{"compound": "CaPd₅Si₂", "space_group": "#71", "method": "ML-r²SCAN+rVV10", "predicted band gap [eV]": 0.00}
{"compound": "C₈MoV₁₅", "space_group": "#8", "method": "ML-r²SCAN", "predicted band gap [eV]": 0.00}